Machine-learning estimates, not calculations

## monoclinic Ga2O3, Cr at an interstitial site immediately neighbouring an interstitial C atom
surrogate HSE06 results
remark: shallow levels aren't counted
thermodynamic +1/0 level above the valence band: 3.6 eV

## diamond, As at a C site paired with an extra, interstitial Cr atom
ML-HSE06 results
binding energy for all-neutral constituents: 3.1 eV